## zinc aluminum selenide (ZnAl₂Se₄) (I-4, No. 82), at 300 K
ML-r2SCAN+rVV10 results
tunnelling percent of conductivity: 0.8

## Cl1 Cu1 O2 Sr2 (R-3m, No. 166), at 300 K
ML-r2SCAN results
tunnelling percent of conductivity: 2.2